Estimated by a model fitted to DFT

diamond-cubic germanium (Fd-3m), interstitial sodium atom paired with antimony at a substitutional site
functional: ML-estimated HSE
pairing energy (energy released on pairing) for Sb(Ge)^{1+} + Na(i)^{1+} ⇌ (Sb(Ge)-Na(i))^{2+}: -0.29 eV

diamond (carbon), carbon self-interstitial paired with zinc at a substitutional site
functional: ML-predicted HSE
pairing energy (energy released on pairing) for Zn(C)^{2-} + C(i)^{0} ⇌ (Zn(C)-C(i))^{2-}: 1.86 eV